# Learned estimates of DFT results for possibly hypothetical materials

With ML-HSE06 hybrid DFT, we obtain for gold aluminum telluride (AuAlTe2) (I-42d) a predicted least direct gap of 1.24 eV.
With ML-r2SCAN meta-GGA, we obtain for the Ni-Ir-Pt compound Ni2IrPt3 (P4/mmm) a permittivity at 633 nm (ε1) of -21.9.
With ML-r2SCAN meta-GGA, we obtain for ScNiGe2 (Im-3m) a Debye temperature of 357 K.
Calculations on scandium zirconium phosphide (Sc5ZrP6) (C2/m) with ML-r2SCAN meta-GGA yield a resistivity times mean free path along best axis of 26.5 ×10⁻¹⁶ Ω m².
With ML-r2SCAN meta-GGA, we obtain for TaGa3Ge2 (Pmm2) a cohesive energy of 4.11 eV/atom.
Calculations on C11H17Bi5S2 (P-1) with ML-r2SCAN+rVV10 yield a density of 4.32 g/cm³.
Calculations on SrMnSb (P-6m2) with ML-r2SCAN meta-GGA yield a states at the Fermi level of 0.222 per eV per atom.
Calculations on SrCaZn2O2F8 (P1) with ML-r2SCAN+U and HSE06 yield a largest shear thickness coupling k2 of 5.3 %.
Calculations on La3Ru4Ga4 (I-43m) with ML-r2SCAN meta-GGA yield an absorption of a small sphere in water (400 to 700 nm) of 15.6 μm²/μm³.
Calculations on the CuAu (101)/Ti-terminated Ti2AlN (0001) interface with ML-r2SCAN+rVV10 (remark: this method failed a lab check) yield a work of adhesion (at most twice the metal's surface energy) of 2.77 J/m².
Calculations on BaAg2SeS (I4cm) (T/K = 300) with ML-r2SCAN+rVV10 yield a lattice thermal diffusivity of 0.40 mm²/s.
With ML-r2SCAN meta-GGA, we obtain for Sn2PtIn8 (P4/mmm) a states at Fermi level with spin-orbit coupling of 0.416 per eV per atom.
With ML-r2SCAN+rVV10, we obtain for CrP2S6 (Amm2) an isochoric specific heat at 298 K of 0.613 J/(g K).
Calculations on Ce5GeSb3 (P6_3/mcm) with ML-r2SCAN meta-GGA yield a magnetisation of 0.307 T.
Calculations on Y3Al6CuW5Au2 (Imm2) with ML-r2SCAN meta-GGA yield an elastic constant (C12) of 96 GPa.
Calculations on KNaYF5 (C2/c) (at 300 K) with ML-r2SCAN meta-GGA yield a frequency below which heat is carried (50%) of 45.6 cm-1.
With ML-r2SCAN meta-GGA, we obtain for La6Fe2Si9Pd6Pt9 (Pmmn) a Debye temperature of 283 K.
With ML-r2SCAN+rVV10, we obtain for the (110) surface of SnF2 (Pnma) (from the bulk band edges) an electron affinity of 2.31 eV.
With ML-r2SCAN+rVV10 shifted to the HSE06 gap, we obtain for Pb3(AsO4)Br3 (R3m) a Abbe number of 21.1.
Calculations on N40H26Cu2O8 (C2/c) with ML-r2SCAN+rVV10 yield a distance to the next valence band of 0.013 eV.
Calculations on a tin vacancy (V_Sn) in zirconium tin oxide (Zr2SnO5) (P2_1) with ML-r2SCAN with HSE06 band edges (remark: further charges may be stable) yield a transition level below conduction band (+1/0) of 2.76 eV.
Calculations on Ba2As2Te (I4/mmm) with ML-r2SCAN+rVV10 yield a reflectance (450 nm) of 19.6 %.
Calculations on the Ba-Sc-Sn compound BaSc2Sn3 (Cmcm) with ML-r2SCAN meta-GGA yield a lowest plasma frequency of 1.58 eV.
Calculations on potassium platinum germanide (KPt4Ge2) (P4_2/mnm) with ML-r2SCAN meta-GGA yield a volume of 17.9 Å³/atom.